# Output of a DFT surrogate for known or invented materials

[ML-r2SCAN] CuAlZr₈O₅ in Pnnm: ωp = 2.43 eV
[ML-HSE06] Ga₂CaS₄ in Fddd: electronic dielectric constant = 5.01
[ML-DD-RSH-CAM] CaAgSbTe3 in P21/m, Ca on Sb's site (remark: further charges may be stable): acceptor ionization energy (0/-) = 0.00 eV
[ML-HSE06, on the structure from r2SCAN+U] Co₂Nb₄Mg₃CaO₁₆ in P2₁/c: electronic dielectric constant = 4.42
[ML-r2SCAN+rVV10] La₆O₂N in C2/m: estimated bandgap energy = 0.00 eV
[ML-r2SCAN+rVV10] YBa₂SbSe₅ in Cmc2₁ (remark: without LO-TO splitting): highest-frequency Γ mode without LO–TO splitting = 227 1/cm
[ML-r2SCAN] GaMgBO₄ in Cmcm: electronic dielectric constant = 3.21
[ML-r2SCAN] Cu₃PtPd₄ in Pmma, neutral Pt vacancy, Pt-rich: defect formation enthalpy ΔHf = 1.32 eV
[ML-r2SCAN] amorphous ZrO₂ with a HfPd overlayer (remark: a learned potential made the glass; this method failed a lab check): gate electrode EWF = 3.75 eV
[ML-r2SCAN+rVV10 with HSE06 band edges] tetragonal AgLaOS(102) covered by hexagonal NiSb(101̄1) (remark: this method failed a lab check): electron barrier height = 0.97 eV
[ML-r2SCAN] NbSr₂SbO₆ in Cmc2₁, (010) slab: valence band maximum below the vacuum level = 5.67 eV
[ML-RPBE] Hf₃MgC₄ in Cmmm, (021) slab: ΔE_O (RPBE) = -0.56 eV
[ML-r2SCAN] Sr5Al6 in C2/m: E_f = -0.22 eV atom⁻¹
[ML-RPBE] PdRuO4 in Cmmm, (001) surface: ΔE_Cl (RPBE) = 0.11 eV
[ML-r2SCANh] Cs₁₀Si₄Te₃ in P1: estimated bandgap energy = 2.06 eV
[ML-r2SCAN] Y2SbS in P63/mmc, (10-16) surface: E_vac − EF = 3.37 eV